Compound, Space group, System, Theory, Remark, Result
BaMgZn2Al2, Pmm2, -, ML-r2SCAN, -, opaque-surface solar absorptance α_sol 36 %
Li3HfTi4Si3Pb, No. 1, -, ML-r2SCAN, -, lightness (L*) 76
BaGdFeO4, No. 148, -, ML-r²SCAN+U, -, mass-specific isochoric heat capacity at 298 K 0.35 J/(g K)
Li2SiO3, Cmc21, "interstitial O, in the growth that favours it most", ML-r²SCAN with HSE06 band edges, further charges may be stable, defect formation energy of the -1 charge state for E_F at the valence band edge 6.7 eV